Estimated by a model fitted to DFT

Formula & Method & Remark & W$_{sep}$ [J m-2] \\
\hline
TiSe$_2$(0001) [P-3m1] on a LaBi(100) [Fm-3m] substrate & ML-estimated r2SCAN+rVV10 & - & 0.8 \\
Ni(111) on BaSO4(100) (baryte structure) & ML-estimated r2SCAN+rVV10 & this method failed a lab check: a work of adhesion's change between two substrates & 0.6 \\
Os(0001) on NbC(110) (rock salt structure) & ML-estimated r2SCAN+rVV10 & this method has passed no lab check, and failed one on pairs that react & 5 \\
Y-terminated YB$_2$(0001) (aluminium diboride structure)/Sb(0001) interface & ML-estimated r2SCAN+rVV10 & this method has passed no lab check, and failed one on pairs that react & 1.5 \\
C(0001) (graphite structure)/CoAl(110) interface & ML-estimated r2SCAN+rVV10 & this method failed its lab check & 0.3 \\
P63/mmc InSe(0001) on R-3m RbDyS2(0001) & ML-estimated r2SCAN+rVV10 & - & 0.2 \\
P-4m2 AlGaAs2(112) [zincblende (110)] on F-43m TiCoSb(110) & ML-estimated r2SCAN+rVV10 & - & 2.4 \\
ScTe(10-11) [P6$_3$/mmc] on an Ag(100) [Fm-3m] substrate & ML-estimated r2SCAN+rVV10 & - & 1.7 \\
CoGa$_3$(001) [P4$_2$/mnm] on a WS$_2$(0001) [P6$_3$/mmc] substrate & ML-estimated r2SCAN+rVV10 & this method failed a lab check: work of separation & 0.8 \\
NiAl(110) [Pm-3m] on a SrZn$_2$As$_2$(10-11) [P-3m1] substrate & ML-estimated r2SCAN+rVV10 & this method failed a lab check: work of separation & 1.1 \\
Pnma MoO3(100) on P-3m1 CaZn2P2(10-11) & ML-estimated r2SCAN+rVV10 & - & 0.8 \\
WB$_2$(0001) [P6$_3$/mmc] on an Ir(110) [Fm-3m] substrate & ML-estimated r2SCAN+rVV10 & - & 6.6 \\
Ti$_3$AlC(100) [Pm-3m] on a MgPd(110) [Pm-3m] substrate & ML-estimated r2SCAN+rVV10 & - & 2.6 \\
PtTe$_2$(0001) [P-3m1] on a LaOF(101) [P4/nmm] substrate & ML-estimated r2SCAN+rVV10 & this method failed a lab check: work of separation & 0.5 \\
Lu(10-10) [P6$_3$/mmc] on a Zr$_2$InN(0001) [P6$_3$/mmc] substrate & ML-estimated r2SCAN+rVV10 & - & 3 \\
NdMg$_2$(100) [Fd-3m] on a K$_2$MgH$_4$(001) [I4/mmm] substrate & ML-estimated r2SCAN+rVV10 & this method failed a lab check: work of separation & 0.5 \\
V$_2$C(010) [Pbcn] on a Si$_2$CN$_4$(100) [Aea2] substrate & ML-estimated r2SCAN+rVV10 & this method failed a lab check: work of separation & 2.6 \\
Im-3m Cs(110) on Pm-3m ErMg(100) & ML-estimated r2SCAN+rVV10 & - & 0.6 \\
Ru$_7$B$_3$(0001) [P6$_3$mc] on a TiSi(001) [Pnma] substrate & ML-estimated r2SCAN+rVV10 & - & 5.1 \\
Ir$_2$Si(001) [Pnma] on a Ta$_3$AlC$_2$(0001) [P6$_3$/mmc] substrate & ML-estimated r2SCAN+rVV10 & - & 5.4 \\
CdTe(100) [F-43m] on a KO(010) [Cmce] substrate & ML-estimated r2SCAN+rVV10 & - & 0.7 \\
Ti$_5$Si$_4$(100) [P4$_1$2$_1$2] on a PtTe$_2$(0001) [P-3m1] substrate & ML-estimated r2SCAN+rVV10 & - & 1.8 \\
ZrNi$_3$(0001) [P6$_3$/mmc] on a KCl(100) [Fm-3m] substrate & ML-estimated r2SCAN+rVV10 & this method failed a lab check: work of separation & 0.6 \\
F-43m ScPtSb(110) on F-43m InSb(110) & ML-estimated r2SCAN+rVV10 & - & 1.7 \\
Zr$_5$Si$_3$(10-10) [P6$_3$/mcm] on a Mg(0001) [P6$_3$/mmc] substrate & ML-estimated r2SCAN+rVV10 & - & 2.3 \\
TaSi$_2$(10-10) [P6$_4$22] on a Ni$_3$C(10-14) [R-3c] substrate & ML-estimated r2SCAN+rVV10 & - & 5.5 \\
P63/mmc Sm(0001) on P6/mmm LaCu2(10-10) & ML-estimated r2SCAN+rVV10 & - & 2.5 \\
Ta(111) [Im-3m] on a RbLaO$_2$(10-14) [R-3m] substrate & ML-estimated r2SCAN+rVV10 & this method failed a lab check: work of separation & 1.6 \\
Sb$_2$S$_3$(100) [Pnma] on a Si$_3$Ge(110) [P-4m2] [diamond structure (100)] substrate & ML-estimated r2SCAN+rVV10 & - & 1 \\
R-3m MoB2(10-14) on Cmmm BiTi8O7(010) & ML-estimated r2SCAN+rVV10 & - & 2.8 \\
Co(0001) [P6$_3$/mmc] on a CoSi(111) [P2$_1$3] substrate & ML-estimated r2SCAN+rVV10 & - & 3.8 \\
WSi$_2$(110) [I4/mmm] on a Na$_2$O(110) [Fm-3m] substrate & ML-estimated r2SCAN+rVV10 & this method failed a lab check: work of separation & 1.5 \\